Surrogate-model predictions

W incorporated on the Hf sublattice next to Ni in an interstitial position in ferroelectric orthorhombic HfO₂ was studied in surrogate HSE (remark: shallow levels aren't counted), where its ε(+1/0) − Ev equals 3.51 eV.
Within ML-HSE, interstitial F next to interstitial Ni in zinc-blende InP in F-43m (remark: shallow levels aren't counted) is found to have an ε(0/-1) − Ev of 0.72 eV.
In incorporated on the Y sublattice next to a vacancy on the O sublattice in C-type Y₂O₃ was studied in estimated HSE (remark: shallow levels aren't counted), where its ε(-1/-2) − Ev equals 5.3 eV.
C incorporated on the O sublattice next to Zr incorporated on the Al sublattice in theta-Al₂O₃ in #12 was studied in ML-estimated HSE (remark: shallow levels aren't counted), where its ε(+2/+1) − Ev equals 1.72 eV.
Within ML-HSE, a vacancy of Zn next to interstitial Fe in InGaZnO4 in P2/m (an ordered alloy) (remark: shallow levels aren't counted) is found to have an ε(+2/+1) − Ev of 0.78 eV.
Ga incorporated on the Sc sublattice next to Sb incorporated on the Sc sublattice in cubic Sc₂O₃ was studied in ML-estimated HSE (remark: shallow levels aren't counted), where its ε(+2/0) − Ev equals 3.45 eV.
Fe incorporated on the La sublattice next to a vacancy on the La sublattice in hexagonal La₂O₃ in #164 was studied in ML-estimated HSE (remark: shallow levels aren't counted), where its ε(+1/0) − Ev equals 0.86 eV.
Within ML-HSE, Fe on Ga's site next to Mg on Ga's site in zinc-blende GaAs in F-43m (remark: shallow levels aren't counted) is found to have an ε(0/-1) − Ev of 0.15 eV.
Within ML-predicted HSE, Mg incorporated on the C sublattice next to Sc incorporated on the Si sublattice in 4H-SiC in #186 (remark: shallow levels aren't counted) is found to have an ε(-1/-2) − Ev of 2.32 eV.
Y incorporated on the Si sublattice next to a vacancy on the O sublattice in zircon-type HfSiO₄ was studied in ML-estimated HSE (remark: shallow levels aren't counted), where its ε(-2/-3) − Ev equals 6.85 eV.
Be in an interstitial position next to H in an interstitial position in beta-Ga₂O₃ was studied in estimated HSE (remark: shallow levels aren't counted), where its ε(+3/+1) − Ev equals 3.56 eV.
Within estimated HSE, Ga on O's site next to Sb on Hf's site in HfZrO4 in Pc (an ordered alloy) (remark: shallow levels aren't counted) is found to have an ε(+1/0) − Ev of 2.87 eV.
Within ML-predicted HSE, Be incorporated on the Zr sublattice next to a vacancy on the Zr sublattice in monoclinic ZrO₂ (remark: shallow levels aren't counted) is found to have an ε(-2/-4) − Ev of 2.22 eV.
Within ML-HSE, Si incorporated on the B sublattice next to Sr incorporated on the B sublattice in c-BN (remark: shallow levels aren't counted) is found to have an ε(+2/+1) − Ev of 0.44 eV.
A substitutional As atom next to Li in an interstitial position in c-Si was studied in surrogate HSE (remark: shallow levels aren't counted), where its ε(+2/0) − Ev equals 0.89 eV.
Ca incorporated on the Si sublattice next to Sc incorporated on the Si sublattice in quartz (SiO₂) in #154 was studied in ML-estimated HSE (remark: shallow levels aren't counted), where its ε(-1/-2) − Ev equals 3.8 eV.
Within estimated HSE, C incorporated on the O sublattice next to Cl incorporated on the O sublattice in wurtzite ZnO in #186 (remark: shallow levels aren't counted) is found to have an ε(+1/0) − Ev of 1.62 eV.
Within estimated HSE, Fe incorporated on the Ga sublattice next to Ni in an interstitial position in hexagonal GaN (remark: shallow levels aren't counted) is found to have an ε(+1/0) − Ev of 1.84 eV.
Within ML-HSE, C incorporated on the Ge sublattice next to Ca incorporated on the Ge sublattice in α-quartz GeO₂ in #152 (remark: shallow levels aren't counted) is found to have an ε(-1/-2) − Ev of 2.97 eV.
A vacancy on the Si sublattice next to Be in an interstitial position in beta-Si₃N₄ was studied in ML-estimated HSE (remark: shallow levels aren't counted), where its ε(-1/-2) − Ev equals 2.53 eV.
Within ML-predicted HSE, Nb incorporated on the Ti sublattice next to Sr incorporated on the Ti sublattice in anatase (TiO₂) (remark: shallow levels aren't counted) is found to have an ε(+3/+2) − Ev of 0.7 eV.
Within ML-predicted HSE, Cl incorporated on the N sublattice next to Fe in an interstitial position in wurtzite AlN (remark: shallow levels aren't counted) is found to have an ε(+2/+1) − Ev of 4.47 eV.
Within ML-estimated HSE, Co in an interstitial position next to H in an interstitial position in cubic C in #227 (remark: shallow levels aren't counted) is found to have an ε(+2/+1) − Ev of 0.02 eV.
Mo incorporated on the In sublattice next to Fe in an interstitial position in c-In₂O₃ was studied in estimated HSE (remark: shallow levels aren't counted), where its ε(+2/+1) − Ev equals 2.24 eV.
B incorporated on the Ga sublattice next to Mn in an interstitial position in CuAu-type GaInAs₂ (chemically ordered alloy) was studied in surrogate HSE (remark: shallow levels aren't counted), where its ε(+1/0) − Ev equals 0.51 eV.
Within ML-HSE, Cu incorporated on the Mg sublattice next to vanadium in an interstitial position in B1 MgO (remark: shallow levels aren't counted) is found to have an ε(-1/-2) − Ev of 6.52 eV.
Within ML-estimated HSE, In incorporated on the W sublattice next to Si incorporated on the W sublattice in tungstenite (WS₂) in #194 (remark: shallow levels aren't counted) is found to have an ε(-1/-2) − Ev of 0.52 eV.